{"formula": "Ca3CrO4", "sg": "Pmmm", "xc": "ML-r²SCAN", "FM stabilisation energy against the most favourable competing order [meV per magnetic atom]": -130}
{"formula": "Zr6Ni20P13", "sg": "P-6", "xc": "ML-r²SCAN", "FM stabilisation energy against the most favourable competing order [meV per magnetic atom]": 2}
{"formula": "Co2GaAs", "sg": "Pmm2", "xc": "ML-PBEsol", "FM stabilisation energy against the most favourable competing order [meV per magnetic atom]": -3}
{"formula": "Mg4V2SiPt9", "sg": "Aea2", "xc": "ML-r²SCAN", "FM stabilisation energy against the most favourable competing order [meV per magnetic atom]": -53}